At the ML-r2SCAN+rVV10 with HSE06 band edges level, MoN(10-10) deposited on YVO4(100) (remark: this method failed a lab check) shows an n-type SBH of 0.42 eV.
At the ML-r2SCAN+rVV10 with HSE06 band edges level, R-3m PtCoO2(0001) on I4/mmm BaO2(110) (remark: this method failed a lab check) shows an n-type SBH of 1.36 eV.